Properties predicted by machine learning for possibly hypothetical materials:

ML-DFT (r2SCAN) run on Ge1 Ir1 Ta1 (space group Pnma) finished: elastic constant C11 = 362 GPa
ML-DFT (r2SCAN) run on Au3 Na1 Te4 Ti1 (space group P-43m) finished: elastic constant C11 = 54 GPa
ML-DFT (r2SCAN) run on V2WCo (space group P4/mmm) finished: elastic constant C11 = 365 GPa
ML-r²SCAN+rVV10 and r²SCAN run on SrCaSnAs2 (space group Cmc21) finished: elastic constant C11 = 81 GPa
ML-DFT (r2SCAN) run on As2 Mg2 Sr1 (space group I4/mmm) finished: elastic constant C11 = 97 GPa
ML-r²SCAN+U run on K3 Mn1 O3 (space group P21/c) finished: elastic constant C11 = 76 GPa
ML-DFT (r2SCAN) run on C2 In1 Mn1 Sc3 (space group Pmmn) finished: elastic constant C11 = 227 GPa
ML-DFT (r2SCAN) run on Y10Al7Ga3Co6Sn2 (space group Pmmm) finished: elastic constant C11 = 144 GPa
ML-DFT (r2SCAN) run on Bi2 O7 Se2 (space group C2/m) finished: elastic constant C11 = 67 GPa
ML-DFT (r2SCAN) run on Ag2Rh3PdIn2 (space group P3m1) finished: elastic constant C11 = 237 GPa
ML-DFT (r2SCAN) run on La8Mg9Al10Ni7 (space group P-6m2) finished: elastic constant C11 = 105 GPa
ML-DFT (r2SCAN) run on Cu1 Mg1 S5 Sc4 Zr1 (space group Pmm2) finished: elastic constant C11 = 180 GPa